Rough figures, taken from calculations and perturbed at random

formula  symmetry  system  functional  remark  result
zircon-type hafnium silicate  -  fluorine-for-oxygen substitution next to an aluminum-for-silicon substitution ($\mathrm{F_{O}}$–$\mathrm{Al_{Si}}$)  approximate HSE  -  pairing energy (neutral defects, energy cost of separating the pair) 7.08 eV
baddeleyite (zirconia)  -  silicon-for-zirconium substitution next to a calcium-for-zirconium substitution ($\mathrm{Si_{Zr}}$–$\mathrm{Ca_{Zr}}$)  approximate HSE  some electrons of Ca_Zr–Si_Zr(-3) may be the host's own  pairing energy ($\mathrm{Ca_{Zr}}^{-2}$ + $\mathrm{Si_{Zr}}^{-1}$ → ($\mathrm{Ca_{Zr}}$–$\mathrm{Si_{Zr}}$)$^{-3}$, energy cost of separating the pair) 0.17 eV
low quartz (silica)  -  fluorine-for-oxygen substitution next to a carbon-for-silicon substitution ($\mathrm{F_{O}}$–$\mathrm{C_{Si}}$)  approximate HSE  the host may rearrange around F_O(0)  pairing energy (neutral defects, energy cost of separating the pair) 1.94 eV
hexagonal boron nitride  -  carbon-for-nitrogen substitution next to a carbon-for-nitrogen substitution ($\mathrm{C_{N}}$–$\mathrm{C_{N}}$)  approximate HSE  -  pairing energy (Fermi level in the middle of the gap, energy cost of separating the pair) -0.38 eV
β-gallium oxide  No. 12  zinc-for-gallium substitution next to a chlorine-for-oxygen substitution ($\mathrm{Zn_{Ga}}$–$\mathrm{Cl_{O}}$)  approximate HSE  -  pairing energy (neutral defects, energy cost of separating the pair) 4.24 eV
wurtzite gallium nitride  No. 186  phosphorus-for-nitrogen substitution next to a fluorine-for-nitrogen substitution ($\mathrm{P_{N}}$–$\mathrm{F_{N}}$)  approximate HSE  -  pairing energy ($\mathrm{F_{N}}^{0}$ + $\mathrm{P_{N}}^{0}$ → ($\mathrm{F_{N}}$–$\mathrm{P_{N}}$)$^{0}$, energy cost of separating the pair) 0.95 eV
α-Al2O3  R-3c  La on Al's site next to interstitial O  approximate HSE  -  pairing energy ($\mathrm{La_{Al}}^{+1}$ + $\mathrm{O_{i}}^{+1}$ → ($\mathrm{La_{Al}}$–$\mathrm{O_{i}}$)$^{+2}$, energy cost of separating the pair) 0.65 eV
diamond (carbon)  -  hydrogen interstitial next to a substitutional magnesium dopant ($\mathrm{H_{i}}$–$\mathrm{Mg_{C}}$)  approximate HSE  -  pairing energy (neutral defects, energy cost of separating the pair) 3.55 eV